Fe7Al(211) slab (space group Im-3m, No. 229) by ML-DFT-r2SCAN -> electron work function 4.1 eV
Sc2ZnCoNiB (space group Cmcm), (001) surface by ML-DFT-r2SCAN -> electron work function 3.7 eV